C₉H₁₂KNO₃ (space group P1̄, triclinic) by ML-r2SCAN+rVV10 → energy difference between the first and second conduction bands 0.07 eV
francium potassium magnesium hydride (FrK₂Mg₃H₉) (space group P2₁, monoclinic) by ML-r2SCAN meta-GGA → energy difference between the first and second conduction bands 0.54 eV
CsGaTe2 (space group P41212) by ML-r2SCAN+rVV10 → energy difference between the first and second conduction bands 1.05 eV
BaCuPoO (space group P6₃mc, hexagonal) by ML-r2SCAN+rVV10 → energy difference between the first and second conduction bands 0.16 eV
PdC₂O₃ (space group P3₁21, trigonal) by ML-r2SCAN+rVV10 → energy difference between the first and second conduction bands 0.04 eV
lithium sodium silver chloride (LiNaAgCl₃) (space group P2₁/m, monoclinic) by ML-r2SCAN+rVV10 → energy difference between the first and second conduction bands 1.66 eV
cesium potassium technetium oxide (Cs₂K₃TcO₆) (space group C2/m, monoclinic) by ML-r2SCAN meta-GGA → energy difference between the first and second conduction bands 0.26 eV
cesium nickel oxide (Cs₄Ni₂O₇) (space group P6₃/mmc, hexagonal) by ML-r2SCAN meta-GGA → energy difference between the first and second conduction bands 0.00 eV
lanthanum tungsten oxide (La₂WO₆) (space group C2/m, monoclinic) by ML-r2SCAN+rVV10 → energy difference between the first and second conduction bands 0.21 eV
CaO2 (space group I4/mmm) by ML-r2SCAN meta-GGA → energy difference between the first and second conduction bands 0.79 eV
calcium magnesium bromide (Ca₃MgBr₈) (space group R3̄m, rhombohedral) by ML-r2SCAN+rVV10 → energy difference between the first and second conduction bands 0.27 eV
lithium neodymium oxide (Li₅NdO₄) (space group P2/m, monoclinic) by ML-r2SCAN meta-GGA → energy difference between the first and second conduction bands 0.54 eV
CuNSe₂ (space group P4̄2₁m, tetragonal) by ML-r2SCAN+rVV10 → energy difference between the first and second conduction bands 0.08 eV
PbBi₂Te₂O₉ (space group Cmcm, orthorhombic) by ML-r2SCAN meta-GGA → energy difference between the first and second conduction bands 0.15 eV
NaReSiO₆ (space group P1̄, triclinic) by ML-r2SCAN+rVV10 → energy difference between the first and second conduction bands 0.03 eV
KCdAsBr₆ (space group P312, trigonal) by ML-r2SCAN+rVV10 → energy difference between the first and second conduction bands 0.20 eV
calcium zinc phosphide (Ca₂ZnP₂) (space group P2₁/c, monoclinic) by ML-r2SCAN+rVV10 → energy difference between the first and second conduction bands 0.03 eV
barium chromium rhenium oxide (Ba₈CrRe₂O₁₄) (space group Cm, monoclinic) by ML-r2SCAN meta-GGA → energy difference between the first and second conduction bands 0.19 eV
BaSiN2 (space group P21/c) by ML-r2SCAN meta-GGA → energy difference between the first and second conduction bands 0.14 eV
C₁₄H₁₂F₂LiO₆ (space group P2₁/c, monoclinic) by ML-r2SCAN+rVV10 → energy difference between the first and second conduction bands 0.01 eV
FrH₂Br₃ (space group C2/c, monoclinic) by ML-r2SCAN+rVV10 → energy difference between the first and second conduction bands 0.86 eV
Tl₂CeSb₂Se₆ (space group C2/m, monoclinic) by ML-r2SCAN+rVV10 → energy difference between the first and second conduction bands 0.04 eV
BaPO2(SeO3)F (space group Pbca) by ML-r2SCAN meta-GGA → energy difference between the first and second conduction bands 0.00 eV
Na₂Al(CO₃)(PO₄) (space group P2₁/m, monoclinic) by ML-r2SCAN meta-GGA → energy difference between the first and second conduction bands 0.99 eV